Machine-learning estimates, not calculations

Compound, Theory, Remark, Result
Pd(111) on Ni2Si(210) (Co2Si structure), ML-estimated r2SCAN+rVV10, "this method has passed no lab check, and failed one on pairs that react", ideal work of separation (W_sep) 4 J m⁻²
film of tetragonal YSi2(001) on Nb2C(100), ML-estimated r2SCAN+rVV10, -, separation work 3.4 J m⁻²
film of FeSn(10-10) on Mo5Si3(110), ML-estimated r2SCAN+rVV10, -, separation work 2.8 J m⁻²
film of LaCd(111) on In(110), ML-estimated r2SCAN+rVV10, -, separation work 2.1 J m⁻²
film of Hf3Ge(100) on TaIr3(100), ML-estimated r2SCAN+rVV10, -, separation work 5.5 J m⁻²
film of TbHg(111) on TmNiSb(100), ML-estimated r2SCAN+rVV10, this method failed a lab check: work of separation, separation work 2.4 J m⁻²
film of CuPN2(100) on Bi2Te2Se(0001), ML-estimated r2SCAN+rVV10, -, separation work 0.6 J m⁻²
film of Pd16S7(110) on β-Co(100), ML-estimated r2SCAN+rVV10, -, separation work 3.2 J m⁻²
film of BAs(100) on SiO2(001) [I-42d], ML-estimated r2SCAN+rVV10, -, separation work 1.8 J m⁻²
film of Po(100) on YTaO4(001), ML-estimated r2SCAN+rVV10, this method failed a lab check: work of separation, separation work 0.4 J m⁻²
film of TmMg(100) on MgTiO3(0001), ML-estimated r2SCAN+rVV10, this method failed a lab check: work of separation, separation work 2.1 J m⁻²
Pm-3m VTc(100) on Pnma ThSe2(101), ML-estimated r2SCAN+rVV10, this method failed a lab check: work of separation, separation work 2.3 J m⁻²
film of NdS2(100) on Sc2Te3(001), ML-estimated r2SCAN+rVV10, -, separation work 0.7 J m⁻²
P-4m2 InGaP2(112) [zincblende (110)] on P63/mmc MoS2(0001), ML-estimated r2SCAN+rVV10, -, separation work 0.3 J m⁻²
film of K2PdCl6(111) on TiS2(0001), ML-estimated r2SCAN+rVV10, -, separation work 0.2 J m⁻²
Sc(0001)/Ca-terminated orthorhombic perovskite-structured CaZrO3(010) interface, ML-estimated r2SCAN+rVV10, this method failed a lab check: a work of adhesion's change between two substrates, ideal work of separation (W_sep) 1.6 J m⁻²
P6/mmm NbAu2(11-20) on Fm-3m YH2(111), ML-estimated r2SCAN+rVV10, -, separation work 2.5 J m⁻²
film of YGe3(010) on GaAs(100), ML-estimated r2SCAN+rVV10, this method failed a lab check: work of separation, separation work 2.3 J m⁻²
Cmcm ZrSi(111) on Pbam Ru5Si3(100), ML-estimated r2SCAN+rVV10, -, separation work 4.3 J m⁻²
film of TeO2(110) on SrZnF4(112), ML-estimated r2SCAN+rVV10, -, separation work 0.6 J m⁻²
Cd(0001)/antifluorite-structured Na2O(110) interface, ML-estimated r2SCAN+rVV10, this method failed a lab check: a work of adhesion's change between two substrates, ideal work of separation (W_sep) 0.8 J m⁻²
film of Mo(110) on NiBr2(0001), ML-estimated r2SCAN+rVV10, this method failed a lab check: work of separation, separation work 0.5 J m⁻²
film of PbTe(111) on RbHoSe2(10-14), ML-estimated r2SCAN+rVV10, -, separation work 0.4 J m⁻²
I-42d CuAlSe2(110) on P-4m2 Ga2AsP(112) [zincblende (110)], ML-estimated r2SCAN+rVV10, -, separation work 1.5 J m⁻²
film of Au(100) on Fe3O4(100), ML-estimated r2SCAN+rVV10, -, separation work 1.9 J m⁻²
P4/mbm RbAlF4(001) on I41/a CaMoO4(001), ML-estimated r2SCAN+rVV10, -, separation work 0.2 J m⁻²
film of LiGa(100) on YB4(001), ML-estimated r2SCAN+rVV10, -, separation work 2.6 J m⁻²
Fd-3m ScNi2(111) on P6/mmm MgB2(10-11), ML-estimated r2SCAN+rVV10, -, separation work 3.7 J m⁻²
film of Tb(10-10) on Pr(0001), ML-estimated r2SCAN+rVV10, -, separation work 2.2 J m⁻²
film of V3B2(201) on AlGaAs2(100) [zincblende (110)], ML-estimated r2SCAN+rVV10, this method failed a lab check: work of separation, separation work 2.5 J m⁻²
film of Ti(10-11) on HfGe2(010), ML-estimated r2SCAN+rVV10, -, separation work 4.3 J m⁻²
film of VB(010) on PbSe(110), ML-estimated r2SCAN+rVV10, this method failed a lab check: work of separation, separation work 2.1 J m⁻²